Machine-learning estimates, not calculations

| formula | functional | remark | W_sep [J/m^2] |
|---|---|---|---|
| fcc Pt(100)/cubic ZrO2(110) | ML-r2SCAN+rVV10 | this method failed a lab check: work of separation | 1.54 |
| tetragonal TiAl(001)/tetragonal CuAlSe2(103) | ML-r2SCAN+rVV10 | this method failed a lab check: work of separation | 2.84 |
| tetragonal InBi(102)/cubic ZrIr3(111) | ML-r2SCAN+rVV10 | - | 2.47 |
| tetragonal InPS4(100)/monoclinic SrAl4O7(100) | ML-r2SCAN+rVV10 | - | 0.67 |
| L12 ThRh3(111)/cubic GeTe(100) | ML-r2SCAN+rVV10 | this method failed a lab check: work of separation | 2.7 |
| Fm-3m SrS(100) on P63/mmc Na3As(0001) | ML-r2SCAN+rVV10 | - | 0.51 |
| orthorhombic Pt3Ge2(001)/PbFCl-type NdSF(001) | ML-r2SCAN+rVV10 | this method failed a lab check: work of separation | 0.77 |
| F-43m ZnS(110) on P42/mnm CoF2(100) | ML-r2SCAN+rVV10 | - | 0.29 |
| cubic CoAl(110)/bcc Mo(100) | ML-r2SCAN+rVV10 | - | 4.35 |
| cubic Ir(100)/TiO2(110) [P42/mnm] | ML-r2SCAN+rVV10 | this method failed a lab check: work of separation | 1.27 |
| rhombohedral YOF(01-12)/cubic PbSe(111) | ML-r2SCAN+rVV10 | - | 0.31 |
| orthorhombic BaPd(010)/tetragonal TaAs(101) | ML-r2SCAN+rVV10 | - | 1.69 |
| hexagonal Ti3Se4(10-10)/orthorhombic Rh2S3(001) | ML-r2SCAN+rVV10 | this method failed a lab check: work of separation | 1.84 |
| C15 MgCu2(100)/tetragonal Hf3Ge(100) | ML-r2SCAN+rVV10 | - | 3.05 |
| trigonal BaMg2P2(0001)/hexagonal GaN(0001)A | ML-r2SCAN+rVV10 | - | 2.16 |
| P6/mmm YSi2(10-10) on P-3m1 Mg3Sb2(0001) | ML-r2SCAN+rVV10 | this method failed a lab check: work of separation | 0.96 |
| cubic YPd3(100)/cubic YSb(100) | ML-r2SCAN+rVV10 | - | 2.4 |
| cubic AlAs(100)/tetragonal Ba2HfS4(001) | ML-r2SCAN+rVV10 | - | 0.82 |
| hexagonal Ru(10-10)/tetragonal SrS2(001) | ML-r2SCAN+rVV10 | this method failed a lab check: work of separation | 2.95 |
| tetragonal CoSn2(100)/cubic ZrO2(111) | ML-r2SCAN+rVV10 | this method failed a lab check: work of separation | 0.5 |
| monoclinic ZnWO4(110)/rhombohedral YOF(0001) | ML-r2SCAN+rVV10 | - | 0.63 |
| cubic SrHg(100)/L12 VRh3(111) | ML-r2SCAN+rVV10 | - | 2.54 |
| hexagonal Be(0001)/tetragonal W2B(211) | ML-r2SCAN+rVV10 | - | 4.26 |
| Pt(001) on Si2N2O(010) (sinoite structure) | ML-r2SCAN+rVV10 | this method failed its lab check | 2.32 |